# Estimates from a network trained on simulations (not first-principles results)

Calculations on Ba2SiS4 (P21/m) with ML-r2SCAN+rVV10 yield a m_e* of 0.9 m_e.